RuTmGe2 (Pbcm), V_Tm^{×}, Tm-rich by ML-r²SCAN → E_form 3.80 eV
Sr4As2S (I4/mmm), neutral As vacancy, As-rich by ML-r2SCAN+rVV10 → E_form 3.80 eV
ordered Zr1.5Ti0.5Ni3Te6Au (P-1), V_Au^{×}, Au-rich by ML-r²SCAN → E_form 0.35 eV
Ni17CoTa3Y (Imma), V_Co^{×}, Co-rich by ML-r2SCAN+rVV10 → E_form 1.57 eV
PdFe2S4 (Fd-3m), neutral S vacancy, S-rich by ML-r²SCAN → E_form 1.70 eV
SnHgMn2TeSe3 (Cm), V_Mn^{×}, Mn-rich by ML-r2SCAN+rVV10 → E_form 1.77 eV
ordered As2Se2.625S0.375 (P-1), V_As^{×}, As-rich by ML-r2SCAN+rVV10 → E_form 1.25 eV
SbPt6Cd (P4/mmm), V_Sb^{×}, Sb-rich by ML-r²SCAN → E_form 2.17 eV